Machine-learning estimates, not calculations

estimated HSE06 gives Re on Si's site next to interstitial Li in beta-Si3N4 a binding energy (positive if they attract) (between neutral defects) of 2.33 eV.

ML-estimated HSE06 gives a vacancy on the Si sublattice immediately neighbouring Pt occupying one Ge site in zinc-blende SiGe in F-43m (an ordered alloy) (remark: shallow levels aren't counted) a thermodynamic charge transition level (-1/-2) from the valence band of 0.62 eV.

surrogate HSE06 gives a complex of sodium substituting for hafnium and a Cu_i interstitial in monoclinic HfO2 (remark: shallow levels aren't counted) a transition level for -2/-4 relative to the VBM of 5.53 eV.

estimated HSE06 gives Hf on B's site next to interstitial C in cubic BN (remark: shallow levels aren't counted) a transition level above valence band (+1/0) of 3.01 eV.

ML-HSE06 gives one Se atom in place of a host O atom adjacent to one Zr atom in place of a host O atom in HfZrO4 in Pc (an ordered alloy) (remark: shallow levels aren't counted) a thermodynamic -2/-3 level above the valence band of 5.5 eV.

estimated HSE06 predicts that the Y_Al-F_i pair in alpha-Al2O3 has a binding energy (positive if they attract) (Y_Al(+1) + F_i(+1) → Y_Al–F_i(+2)) of 0.35 eV.

ML-HSE06 gives the Mg_Ti substitutional defect directly beside F occupying one O site in rutile TiO2 a reaction energy gain for F_O(+1) + Mg_Ti(-2) → F_O–Mg_Ti(-1) of 0.23 eV.

estimated HSE06 gives S on O's site next to a vacancy of O in InGaZnO4 in P2/m (an ordered alloy) a charge-neutral pair binding energy of 0.24 eV.

estimated HSE06 predicts that the first-neighbour pair formed by a single In atom replacing Cd and a single Ti atom replacing Cd in zinc-blende CdTe has a complex binding energy with E_F at the valence band's top of -0.48 eV.

estimated HSE06 predicts that Be substituting for Ge adjacent to one In atom in place of a host Ge atom in rutile GeO2 has a binding energy for Be_Ge(-1) + In_Ge(-1) → Be_Ge–In_Ge(-2) of 0 eV.

ML-predicted HSE06 gives a complex of a niobium atom occupying a silicon site and phosphorus on the oxygen site in alpha-quartz SiO2 in P3221 (remark: shallow levels aren't counted) a location of ε(+3/+2) above the valence band edge of 0.85 eV.

ML-predicted HSE06 predicts that the Ca_Mo-Re_Mo complex in bulk 2H-MoS2 has a binding energy (positive if they attract) (between neutral defects) of 1.51 eV.

ML-predicted HSE06 gives an Ag atom occupying a Hf site next to Be in place of one Si atom in hafnon, HfSiO4 (remark: shallow levels aren't counted) a distance of the -2/-3 level below the conduction band of 5.02 eV.

ML-HSE06 gives the Se_O-Te_O pair in monoclinic ZrO2 a pair binding energy at total charge 0 of 0.57 eV.

ML-estimated HSE06 predicts that the Be interstitial and the Be_i defect on neighbouring sites in wurtzite AlN has a binding energy (positive if they attract) (Be_i(+2) + Be_i(+2) → Be_i–Be_i(+4)) of -1.71 eV.

ML-estimated HSE06 predicts that the Hf_Ga substitutional defect and substitutional Re on the Ga site side by side in beta-Ga2O3 (remark: shallow levels aren't counted) has a transition level above valence band (+4/+3) of 1.12 eV.

ML-r2SCAN gives As migration by the interstitial mechanism in Sc2O3 in Ia-3 (bixbyite, charge +5) a migration enthalpy of 2.12 eV.

ML-HSE06 gives interstitial Li as a nearest neighbour of Mo at a site normally held by Zn in wurtzite ZnO in P63mc a pair binding energy at total charge +2 of -0.49 eV.

estimated r2SCAN predicts that Re interstitial [+1] in GaAs in F-43m (zinc-blende) has a migration energy of 1.23 eV.

surrogate HSE06 gives the C_Zn-Cl_Te pair in ZnTe in F-43m a binding energy of the complex formed via C_Zn(0) + Cl_Te(+1) → C_Zn–Cl_Te(+1) of 0.95 eV.

surrogate HSE06 gives the Mo_Ti substitutional defect directly beside an extra Cl atom between lattice sites in tetragonal SrTiO3 a fixed-charge binding energy (q = -1) of 0.16 eV.

ML-HSE06 gives a nearest-neighbor pair of P at a Zn site and C substituting for Zn in zinc-blende ZnS in F-43m a Fermi-level-dependent binding energy at the valence band's top of -0.25 eV.

ML-r2SCAN predicts that the Te_O-V_O pair in charge state +2 in zircon, ZrSiO4 has a migration enthalpy of 3.25 eV.

surrogate HSE06 predicts that the Co interstitial and substitutional Sb on the Si site on neighbouring sites in diamond cubic Si in Fd-3m has an energy gain upon Sb_Si(+1) + Co_i(0) + e⁻ → Sb_Si–Co_i(0) of 0.06 eV.

estimated HSE06 predicts that C occupying one Sn site adjacent to Zn occupying one Sn site in litharge-type SnO (remark: shallow levels aren't counted) has a CBM-referenced depth of ε(+1/0) of 0.51 eV.

surrogate HSE06 gives Mo on Si's site next to S on C's site in 4H-SiC an energy released by the reaction Mo_Si(0) + S_C(+2) → Mo_Si–S_C(+2) of 0.79 eV.

ML-estimated HSE06 predicts that Se on O's site next to Si on O's site in bixbyite Y2O3 (remark: shallow levels aren't counted) has a (+2/0) level measured from the valence band maximum of 3.03 eV.

ML-estimated HSE06 predicts that a nearest-neighbor pair of Mg substituting for Al and a C_As substitution in B3 AlAs has a binding energy for C_As(-1) + Mg_Al(-1) → C_As–Mg_Al(-2) of -0.25 eV.

estimated HSE06 predicts that the nearest-neighbour pair of the C interstitial and N at a site normally held by Ge in germanium has a neutral binding energy of 2.71 eV.

estimated HSE06 predicts that Al on Si's site next to La on Si's site in Si2N2O in Cmc21 has an energy gain upon Al_Si(-1) + La_Si(-1) → Al_Si–La_Si(-2) of -0.71 eV.

surrogate HSE06 predicts that Ga on Be's site next to S on O's site in α-BeO (remark: shallow levels aren't counted) has a transition level above valence band (+3/+1) of 0.42 eV.

ML-predicted HSE06 predicts that an interstitial H atom with substitutional C on the O site as its nearest neighbour in rutile SnO2 (remark: shallow levels aren't counted) has a thermodynamic charge transition level (+3/0) from the valence band of 2.09 eV.